Estimates, from a fitted model

# ML-estimated volume per atom V₀ [Å³]
CuClO5 | 12.9
PrSCl | 24
ErGaAsO6 | 11.7
Li3.85K0.15CuTeO6 | 9.8
K6RhSe3I3Br18 | 33
Cu5Ge3 | 13.7
GaH5Eu2SI3 | 23
KDy2Br5 | 32
SbCl2 | 29
P2_1/c NaHo2SO6 | 12.4
Cs6CdRe3Cl20 | 30
ScCoSe3 | 20
Dy6NiTe2 | 26
CsTmTa2Fe2O10 | 13.6
Ni14Ag2SbO12 | 10.6
CeSBr | 27